Surrogate-model predictions for real and hypothetical materials

Task: estimate the ML-r2SCAN+rVV10 result for orthorhombic KBaBr3 (No. 62) (at 300 kelvin).
Answer: κ_lat (grain size 100 nm) 0.414 W/mK

Task: estimate the ML-r2SCAN result for monoclinic Y2PtO5 (No. 15) (at 300 kelvin).
Answer: percentage contribution of tunneling to thermal conductivity 6.8

Task: estimate the ML-r2SCAN result for orthorhombic Sn3P2Pt10W5 (No. 59).
Answer: modulus of elasticity 189 GPa

Q: What does ML-r2SCAN give for tetragonal ZrAlGe2Pt7 (No. 123)?
A: The reflectance dip wavelength is 606 nm.

Q: What does ML-r2SCAN give for orthorhombic Zn3Al13 (No. 38)?
A: The hyperbolic window width is 0.000 eV.

Q: What does ML-r2SCAN+rVV10 give for La6InP2O3 (C2/m)?
A: The optical absorption per unit volume of a small spherical particle in water between 700 and 1350 nm is 11.1 μm²/μm³.

Q: What does ML-r2SCAN give for Ni6GaAl2 (P-3m1)?
A: The C33 is 351 GPa.

Task: estimate the ML-r2SCAN result for In6AlAs7 (R3).
Answer: DOS-weighted average phonon frequency ω_av 156 cm-1

Task: estimate the ML-r2SCAN+rVV10 result for amorphous La89C11 oxynitride with 52% N (remark: a learned potential made the glass).
Answer: average bond distance 2.439 Å

Task: estimate the ML-r2SCAN shifted to the HSE06 gap result for tetragonal aluminium antimonate (No. 109).
Answer: real part of the complex refractive index at 589 nm 1.90

Task: estimate the ML-r2SCAN result for Cu2HfAl (Fm-3m).
Answer: total DOS at the Fermi energy 0.270 per eV per atom

Task: estimate the ML-r2SCAN result for cubic BaAg (No. 221).
Answer: bulk modulus of elasticity 26 GPa

Q: What does ML-r2SCAN+SOC give for Sr3CaPa2As6 (C2/m)?
A: The coefficient α of the SOC-induced valence-band spin splitting is 0.0000 eV Å.

Q: What does ML-r2SCAN+U+rVV10 give for triclinic NiMo3F20 (No. 2)?
A: The largest atom-resolved magnetic moment is 1.73 Bohr magnetons.

Q: What does ML-r2SCAN give for rhombohedral KTiSe2 (No. 166)?
A: The maximum Drude plasma frequency is 1.67 eV.

Q: What does ML-r2SCAN give for monoclinic BiCuO3 (No. 14)?
A: The Debye temp. is 279 K.

Q: What does ML-r2SCAN give for orthorhombic Ni2CuP2 (No. 63)?
A: The E_coh is 4.31 eV per atom.

Task: estimate the ML-r2SCAN result for SrCu2In5 (Immm).
Answer: optical absorption per unit volume of a small spherical particle in water between 700 and 1350 nm 2.87 μm²/μm³

Task: estimate the ML-r2SCAN result for triclinic Ca2SnTiGe2O10 (No. 2).
Answer: hole Fröhlich coupling constant 6.1

Task: estimate the ML-r2SCAN result for orthorhombic tricalcium borate (No. 44).
Answer: DOS effective mass m*_DOS (holes) 2.91 m₀

Q: What does ML-DD-r2SCANH with spin-orbit coupling give for Hg3Al2Se6 (C2)?
A: The DD-r2SCANH minimum direct gap minus fundamental gap is 0.003 eV.

Q: What does ML-r2SCAN give for monoclinic ditin trioxide (No. 14)?
A: The energy difference between the first and second conduction bands is 0.11 eV.

Q: What does ML-HSE06+SOC give for In0.375Al0.1875Ga0.4375As/In0.125Al0.1875Ga0.6875Sb, coherently strained to (001)-oriented In0.4375Ga0.5625As?
A: The estimated energy gap of In0.375Al0.1875Ga0.4375As is 1.01 eV.

Q: What does ML-r2SCAN give for Ba6Rh2Ag (P-31m)?
A: The E_coh is 3.08 eV per atom.